Predictions of a model fitted to DFT for materials that may not exist (not simulated directly)

At the ML-HSE06 level, Ni on Ga's site in AgCuInGaTe4 in I-4 (remark: further charges may be stable) shows a transition level ε(-1/0) measured down from the CBM of 0.96 eV.
At the ML-r²SCAN+rVV10 shifted to the HSE06 gap level, C7H19Pa2N3OPtS in Cc shows an optical anisotropy Δn in the long-wavelength limit of 0.101.
According to ML-r2SCAN, orthorhombic TaNbW14 intermetallic in Cmmm has an imaginary part of the dielectric constant due to interband transitions at 0.75 eV of 24.2.
At the ML-r²SCAN+U shifted to the HSE06 gap level, monoclinic CoAgRhBr3Cl3 in P21/m shows a birefringence Δn at 589 nm of 0.149.
According to ML-r²SCAN+rVV10, the interface between Ag(001) and K-terminated KMgF3(001) has a separation between the metal and substrate slabs of 3.13 Å.
According to ML-HSE06, triclinic Cu2Mg(AsO4)2 in P1 has a high-frequency polarizability α∞ of 15.7 Å³ per formula unit.
At the ML-r2SCAN level, monoclinic Be2Ca6Bi intermetallic in C2/m shows an absorption cross section per particle volume (C_abs/V) for a small sphere immersed in water, 700 to 1350 nm of 8.19 μm²/μm³.
At the ML-r2SCAN level, CaAg2IrF8 in P2/m shows a solar absorptance of an opaque sample of 85.0 %.
According to ML-r2SCAN, orthorhombic Zr3NiS2Zn2In in Amm2 has a real part ε1 of the complex permittivity for 633 nm light of 3.6.
According to ML-r2SCAN, orthorhombic strontium palladium iridium silicide (Sr2PdIr6Si) in Immm has an imaginary part of the dielectric constant due to interband transitions at 0.5 eV of 71.
According to ML-HSE06+SOC, In0.875Ga0.125As0.4375P0.5625/InP on InP(001) has an estimated energy gap of InP of 1.38 eV.
At the ML-r²SCAN+U level, monoclinic terbium manganese rhodium oxide (Tb2MnRhO6) in Pm (remark: 4f moments left out) shows a Weiss temperature θW of 12 K.